Estimates, from a fitted model

For each compound: ML-estimated band-gap energy [eV]; ML-estimated modulus of compression [GPa]; ML-estimated modulus of elasticity [gigapascals]
Sr6.9Ba0.1Nb6O21 is 3.94 130 168
SrMgBi0.85Al0.15F is 0.77 46.7 63
La0.7Nd0.3Cd3P3 is 0.74 61 82
Zn2GeSe4 (Pnma) is 2.00 44.7 62
NbCu3Se0.09S3.91 (P-43m) is 2.54 44.0 63
SrCo2Ge2N2O11 is 2.89 72 84
CdTiP2 is 1.13 73 76
LaCa2NbO6 is 4.05 130 167